Crystal, Symmetry, Method, Optical birefringence at 589 nm
Na₃Cs₂ReO₆, C2/m, ML-r2SCAN shifted to the HSE06 gap, 0.040
BaZn₂(BO₃)₂, Pccn, ML-r2SCAN shifted to the HSE06 gap, 0.044
CaCuTe2O8, P321, ML-r2SCAN+U shifted to the HSE06 gap, 0.100
Li₂Cd₃GeTe₄S₂, P1, ML-r2SCAN shifted to the HSE06 gap, 0.213
Tl₃InBr₄, I4/mmm, ML-r2SCAN+rVV10 shifted to the HSE06 gap, 0.0084
NaPaMnO₅, C2/c, ML-r2SCAN shifted to the HSE06 gap, 0.212
CaRh₂FeH₈, P3̄m1, ML-r2SCAN shifted to the HSE06 gap, 0.43
sodium bismuth fluoride, I4₁/amd, ML-r2SCAN shifted to the HSE06 gap, 0.0085
TlCuUS₃, Cmcm, ML-r2SCAN shifted to the HSE06 gap, 0.38
HgAg₂SiS₄, I4̄2m, ML-r2SCAN shifted to the HSE06 gap, 0.134
Na2PbGeCl6, C2/m, ML-r2SCAN shifted to the HSE06 gap + SOC, 0.039
RbMg₂AgBr₆, C2, ML-r2SCAN+rVV10 shifted to the HSE06 gap, 0.0169
Na₇La₂TaNiO₁₀, I4̄2m, ML-r2SCAN+U shifted to the HSE06 gap, 0.030
MnAl₂I₂Br₆, C2/m, ML-r2SCAN+U+rVV10 shifted to the HSE06 gap, 0.100
LuSiMoO₆, Pc, ML-r2SCAN+U shifted to the HSE06 gap, 0.191
CsInAs, C2/m, ML-r2SCAN+rVV10 shifted to the HSE06 gap, 0.82